Output of a DFT surrogate for possibly hypothetical materials.

formula  space group  method  result
V2RhSn2  C2/m  ML-DFT (r2SCAN)  interband ε2 (0.5 eV) 38
triclinic Si<sub>2</sub>RuC<sub>4</sub>N<sub>6</sub>F<sub>20</sub>  P-1  ML-r²SCAN+rVV10 and HSE06  electronic polarisability 27 Å³ per formula unit